Nb₃Rh–Ge(110) interface by ML-r²SCAN with HSE06 band edges (remark: this method failed a lab check) -> Φ_Bn 0.55 eV